Calculated results with some random noise added

Within approximate HSE06, Al substituting for Si in the first coordination shell of an interstitial Na atom in alpha-quartz SiO2 is found to have a binding energy (positive if they attract) (Fermi level at mid-gap) of 1.68 eV.

Within approximate HSE06, a N atom occupying an O site in β-Ga2O3 is found to have a transition level for +1/0 relative to the VBM of 1.95 eV.